Machine-learning estimates, not calculations

estimated r²SCAN+rVV10 predicts that P-6m2 TaN(10-10) on F-43m InP(110) (remark: this method failed a lab check: work of separation) has an interface separation energy of 0.5 J/m^2.
estimated r²SCAN+rVV10 gives chalcopyrite CuBS2(110)/orthorhombic Au2O3(110) an interface separation energy of 2.2 J/m^2.